Estimates, from a fitted model

For each compound: ML-estimated formation enthalpy [eV/atom]; ML-estimated melting point [K]
Nb2MoSn = -0.20 2016
RbPrF4 = -4.0 1272
ordered CaCd0.5Hg1.5PSb = -0.47 967
H8VO8 = -1.2 374
Rb3CsBr4 = -2.0 909
Nd2Os4O11 = -1.9 1791
La3Al2Co4O13 = -2.7 1817
Cu2PbI6 = -0.39 629